Crystal & Space group & Theory & Remark & Highest zone-center phonon frequency [cm⁻¹] \\
\hline
ordered KIn$_{0.75}$Al$_{0.25}$P & Pm, #6 & ML-DFT-r2SCAN & without LO-TO splitting & 357 \\